Values estimated by a neural network for possibly hypothetical materials (not first-principles results)

At the ML-r2SCAN level, PbAl2O4 in Pnma (at 300 K) shows an anharmonic linewidth/frequency (heat-capacity-weighted, %) of 2.58.
At the ML-r2SCAN level, Ca$_{2}$Na$_{4}$P$_{4}$Si in Cc (evaluated at temperature T = 300 K) shows an anharmonic linewidth/frequency (heat-capacity-weighted, %) of 3.02.
According to ML-r²SCAN+rVV10, Ca$_{4}$O$_{5}$Sr in R$\bar{3}$m (evaluated at temperature T = 300 K) has an anharmonic linewidth/frequency (heat-capacity-weighted, %) of 1.62.
According to ML-r2SCAN, CaMg$_{2}$O$_{6}$Te in R3 (evaluated at temperature T = 300 K) has an anharmonic linewidth/frequency (heat-capacity-weighted, %) of 1.55.